ML estimates for materials that may not exist:

At the ML-r2SCAN level, VCoCuAl (F-43m) shows a G of 78 GPa.
According to ML-r2SCAN, La5ZrAg4 (P4mm) has a predicted bandgap of 0.0 eV.
At the ML-r2SCAN level, the (10-10) surface of Ba3Sc4O9 (P63/m) shows an E_surf of 0.9 J m⁻².
At the ML model of a learned potential level, melt-quenched amorphous As0.06Sb0.06S0.88 shows a density of 2.4 g/cc.
According to ML-HSE06, Ba3Si2Te6 (R-3c) has a predicted bandgap of 2.5 eV.
At the ML-r²SCAN+rVV10 level, the (101) surface of SrPbAs2 (I-42d) shows an E_surf of 0.5 J m⁻².
At the ML model of a learned potential level, amorphous Al53Si47 oxynitride with 10% N shows a density of 2.6 g/cc.
According to ML-DD-RSH-CAM, antisite potassium on the scandium sublattice in K2BiScTe4 (P2/m) (remark: further charges may be stable) has an ε(0/-) − Ev of 0.1 eV.
At the ML-r2SCAN level, AcAgOS (P4/nmm) shows a bulk modulus B0 of 77 GPa.
At the ML-r2SCAN level, an amorphous SiO2/HfO2 stack with an oxide layer whose cations are 50% europium and 50% molybdenum (remark: a learned potential made the glass; this method failed a lab check; the HfO2 is largely crystalline) shows a ΔVth of -0.31 V.
At the ML-r²SCAN+rVV10 level, In(101) deposited on MgTiO3(0001) (remark: this method failed a lab check) shows a work of separation W_sep of 0.7 J m⁻².
At the ML-r²SCAN with HSE06 band edges level, the TaNi2Ga/Cd2SeTe(001) contact (remark: this method failed a lab check) shows an n-type Schottky barrier height of 0.1 eV.
According to ML-r2SCAN, Mg8CuBi2 (Immm) has a plasma frequency of 4.5 eV.
According to ML-r2SCAN, the (010) surface of Co3Ir (Cmmm) has a vacuum work function of 4.8 eV.
At the ML-r2SCAN level, MnTaO4 (C2/m) (temperature: 300) shows an isotropic average of the lattice thermal conductivity tensor at 300 K without isotopic disorder (phonon Boltzmann equation, r2SCAN meta-GGA) of 9 W/mK.
At the ML-r2SCAN level, amorphous Si45H55 at 2.073 g/cm³ (remark: a learned potential made the glass) shows a static relative permittivity of 10.
At the ML-r²SCAN with HSE06's shift level, melt-quenched amorphous Ca0.53Al0.35Si0.12O1.29 (remark: a learned potential made the glass; this method failed a lab check) shows a predicted Tauc band gap of 5.4 eV.
According to ML-r2SCAN, In8As3Pt4O9 (P2) has a bulk modulus B0 of 118 GPa.
At the ML-HSE06 level, KCeCoWO6 (P21) shows a high-frequency dielectric constant of 4.4.
At the ML-r²SCAN with HSE06's shift level, melt-quenched amorphous La0.46Nb0.37Hf0.17O1.96 (remark: a learned potential made the glass; this method failed a lab check) shows a predicted Tauc band gap of 4.7 eV.
According to ML-r2SCAN, C3Cu on amorphous Al2O3 (remark: a learned potential made the glass) has an unrelaxed work of separation of 1.2 J m⁻².
According to ML-r2SCAN, NaFe5O8 (Cm) has a mean linear CTE at 300 K of 8 ppm/K.
According to ML-r2SCAN, Sc4SbZn3 (I4/mmm) has a room-temperature resistivity of 48 uOhm cm.
At the ML-r²SCAN with HSE06's shift level, amorphous Te85Ti15 oxide (remark: a learned potential made the glass; this method failed a lab check) shows a predicted Tauc band gap of 3.5 eV.